Machine-learning estimates, not calculations

| Formula | Method | Remark | Interface separation energy [J/m²] |
|---|---|---|---|
| SrMoO4(001)/NiWO4(120) | ML-r2SCAN+rVV10 | - | 0.8 |
| Nb5Si3(100)/CaO(100) | ML-r2SCAN+rVV10 | this method failed a lab check: work of separation | 1.4 |